{"compound": "La2CdGe3", "space_group": "Pnma", "method": "ML-r²SCAN", "bulk modulus [GPa]": 66}
{"compound": "WO(P2O7)", "space_group": "C2/m", "system": "substitutional N on the W site (N_{W})", "method": "ML-r²SCAN+rVV10 with HSE06 band edges", "remark": "further charges may be stable", "transition level above valence band (0/-1) [eV]": 1.88}